Learned estimates of DFT results for known or invented materials (not first-principles results):

Calculations on RhNiZn5 (P4/mmm) with ML-r2SCAN meta-GGA yield a dip position in the reflection spectrum of 437 nm.
Calculations on Y2Mg2V2Ga2Pd9 (P4/mmm) with ML-r2SCAN meta-GGA yield a dip position in the reflection spectrum of 465 nm.
Calculations on Mg4 Sc1 Zn2 (No. 123) with ML-r2SCAN meta-GGA yield a dip position in the reflection spectrum of 513 nm.
Calculations on ScMg4Al5 (P4/mmm) with ML-r2SCAN meta-GGA yield a dip position in the reflection spectrum of 536 nm.
With ML-r2SCAN meta-GGA, we obtain for As2 Fe2 La1 (No. 139) a dip position in the reflection spectrum of 445 nm.
Calculations on Ba2 In2 Sr1 (No. 127) with ML-r2SCAN meta-GGA yield a dip position in the reflection spectrum of 458 nm.
Calculations on Fe4 Ga5 Pd1 (No. 123) with ML-r2SCAN meta-GGA yield a dip position in the reflection spectrum of 459 nm.
Calculations on Rh1 V1 Zr2 (No. 123) with ML-r2SCAN meta-GGA yield a dip position in the reflection spectrum of 429 nm.
Calculations on P1 Sc4 Te3 (No. 8) with ML-r2SCAN meta-GGA yield a dip position in the reflection spectrum of 567 nm.
Calculations on Cu1 In3 Pd1 Rh1 (No. 51) with ML-r2SCAN meta-GGA yield a dip position in the reflection spectrum of 471 nm.
With ML-r2SCAN meta-GGA, we obtain for Ba2 Cu1 Ni1 Sn4 (No. 38) a dip position in the reflection spectrum of 502 nm.
Calculations on Au1 Er1 (No. 63) with ML-r2SCAN meta-GGA yield a dip position in the reflection spectrum of 430 nm.
With ML-r2SCAN meta-GGA, we obtain for Ba1 La1 Mn4 Pt2 (No. 123) a dip position in the reflection spectrum of 459 nm.
With ML-r2SCAN meta-GGA, we obtain for LaCr2GaSn (I4mm) a dip position in the reflection spectrum of 494 nm.
With ML-r2SCAN meta-GGA, we obtain for B12 Mg1 Si3 Ti1 Y1 (No. 225) a dip position in the reflection spectrum of 521 nm.
With ML-r2SCAN meta-GGA, we obtain for Au1 N1 Zn2 (No. 123) a dip position in the reflection spectrum of 460 nm.